Neural-network predictions for possibly hypothetical materials.

[ML-r2SCAN] YRuF6 (R-3): incompressibility = 17 GPa